# Output of a DFT surrogate for possibly hypothetical materials

When In0.25Al0.625Ga0.125As/GaAs0.375Sb0.625 on Ge(110) is calculated with ML-HSE06 + SOC (remark: this method failed a lab check), the electron barrier from the first layer into the second is -0.1 eV. We ran ML-r2SCAN on La4Na3O4SbTe3Zn (space group Cm) and found that its bulk modulus is 51 GPa.